Properties predicted by machine learning for real and hypothetical materials (not calculations):

Calculations on SrRuAs4 (F-43m) with ML-DFT-r2SCAN yield a plasma frequency of 0.98 eV. With ML-DFT-r2SCAN, we obtain for RbTl2Cu2F7 (I4/mmm) a plasma frequency of 1.45 eV. Calculations on La2Rh4Ga3As (C2/m) with ML-DFT-r2SCAN yield a plasma frequency of 3.18 eV. Calculations on Ti5Nb5CrSi7 (Cmmm) with ML-DFT-r2SCAN yield a plasma frequency of 2.10 eV. With ML-DFT-r2SCAN, we obtain for W2Al5 (P4/mbm) a plasma frequency of 3.16 eV. With ML-DFT-r2SCAN, we obtain for Pd3Mg (Pmmn) a plasma frequency of 4.19 eV. Calculations on ScTi4Se8 (R-3m) with ML-DFT-r2SCAN yield a plasma frequency of 2.24 eV. Calculations on Zr2TaMn2Be2Al4 (P3m1) with ML-DFT-r2SCAN yield a plasma frequency of 1.77 eV. With ML-DFT-r2SCAN, we obtain for Sr4Zr2Zn2IrW (C2/c) a plasma frequency of 2.15 eV. Calculations on Lu4Sb2AsP (Cmmm) with ML-DFT-r2SCAN yield a plasma frequency of 2.18 eV. With ML-r2SCAN+rVV10, we obtain for Mg3B4Bi5 (C2/m) a plasma frequency of 4.10 eV. With ML-DFT-r2SCAN, we obtain for La2Cu6As4Ru3Pt6 (P4/mmm) a plasma frequency of 3.12 eV. With ML-DFT-r2SCAN, we obtain for TaNb6Sb (Pm-3) a plasma frequency of 2.35 eV. With ML-DFT-r2SCAN, we obtain for LaY2In2 (P4/mbm) a plasma frequency of 2.51 eV. Calculations on Sm20Ni3Ir9 (Pmc21) with ML-DFT-r2SCAN yield a plasma energy in r2SCAN of 1.55 eV. Calculations on Sr4Sb3Pt15Rh10 (P-1) with ML-DFT-r2SCAN yield a plasma frequency of 2.49 eV. With ML-r2SCAN+rVV10, we obtain for CuMg2Te4 (P-42m) a plasma frequency of 3.28 eV. With ML-DFT-r2SCAN, we obtain for Pt2InSn (P63/mmc) a plasma frequency of 6.41 eV. Calculations on Ti6ZnIn5 (Cmmm) with ML-DFT-r2SCAN yield a plasma frequency of 2.96 eV. Calculations on Ti4Co7Sn6 (Im-3m) with ML-DFT-r2SCAN yield a plasma frequency of 1.44 eV. With ML-DFT-r2SCAN, we obtain for LaY3Sb4 (Pm-3m) a plasma frequency of 1.71 eV. With ML-DFT-r2SCAN, we obtain for Sr3Au4Ga4 (Immm) a plasma frequency of 4.31 eV. With ML-DFT-r2SCAN, we obtain for LaNiInAl3 (Cmcm) a plasma frequency of 3.76 eV. Calculations on Cu3Fe2B2 (C2/m) with ML-DFT-r2SCAN yield a plasma frequency of 3.15 eV. With ML-r2SCAN+rVV10, we obtain for Rb6Np4U2Se5S10 (C2/m) a plasma frequency of 0.32 eV. With ML-DFT-r2SCAN, we obtain for FeV4Al5 (P4/mmm) a plasma frequency of 2.99 eV. Calculations on Pd9CuIn2 (P4/mmm) with ML-DFT-r2SCAN yield a plasma frequency of 4.49 eV. With ML-DFT-r2SCAN, we obtain for Ta4V2C3Sb3 (C2/c) a plasma frequency of 3.38 eV. With ML-r2SCAN+rVV10, we obtain for Pt8Pb (P-31m) a plasma frequency of 4.44 eV. With ML-r2SCAN, from the Fermi surface, we obtain for Ag5Cd3 (Cmmm) a mean plasma frequency of 8.35 eV. Calculations on ScIrGa4Al (P4/mmm) with ML-DFT-r2SCAN yield a plasma frequency of 5.25 eV. With ML-DFT-r2SCAN, we obtain for V8ReMo3Os6C (P-4m2) a plasma frequency of 4.00 eV.